Calculated results with some random noise added

At the approximate HSE06 level, the nearest-neighbour pair of Sb on the Si sublattice and the C_i defect in diamond cubic Si shows a transition level below conduction band (+1/0) of 0.45 eV.
At the approximate HSE06 level, a C atom at an interstitial site in 4H-SiC shows a charge transition level (+2/+1) below the conduction band minimum of 2.34 eV.
According to approximate HSE06, the nearest-neighbour configuration of the N-on-O substitution and substitutional N on the O site in α-Al2O3 has an energy of the 0/-1 transition below the conduction band bottom of 4.62 eV.
At the approximate HSE06 level, the V_Ga defect adjacent to Mg at a site normally held by Ga in zinc-blende GaP in F-43m (remark: Mg_Ga–v_Ga(-1) can rearrange into a lower defect; Mg_Ga–v_Ga can rearrange into a lower defect) shows an energy of the -1/-2 transition below the conduction band bottom of 2.1 eV.